Calculated results with some random noise added

* baddeleyite-type hafnium oxide, N–F complex (N_{O}–Fᵢ): approximate HSE06 hybrid DFT (remark: N_O–F_i(+4) can rearrange into a lower defect; the host may rearrange around N_O–F_i(+4); N_O–F_i can rearrange into a lower defect; the host may rearrange around N_O(+6); N_O(+6) may not be converged; F_i(+1) can rearrange into a lower defect; F_i can rearrange into a lower defect) complex binding energy (isolated defects minus complex) for Fermi level at the host's own trapped hole's level 0.97 eV
* hexagonal lanthanum oxide [P-3m1], Hf–O complex (Hf_{La}–Oᵢ): approximate HSE06 hybrid DFT complex binding energy (isolated defects minus complex) for (Hf_{La}–Oᵢ)•• formed from Hf_{La}• + Oᵢ• 0.68 eV